Calculated results with some random noise added

- o-HfO2 (No. 29), hydrogen–hydrogen defect pair (H_i–H_i): approximate hybrid DFT (HSE06) association energy for neutral defects (energy cost of separating the pair) 3.21 eV